MgPdAuBa (I4mm)
functional: ML-r²SCAN
Fermi-level density of states: 0.412 per eV per atom

InNi2AsN (Cmcm)
functional: ML-r²SCAN
phonon free energy at 100 K: 38.4 meV atom⁻¹